Within ML-r²SCAN+U+rVV10 shifted to the HSE06 gap, Tl$_{2}$CuHgCl$_{6}$ (C2/m, no. 12) is found to have a predicted absorption onset relative to the band gap of 0.107 eV. Within ML-r²SCAN+U shifted to the HSE06 gap, Ni$_{5}$O$_{7}$ (C2/m, no. 12) is found to have a predicted absorption onset relative to the band gap of 0.282 eV.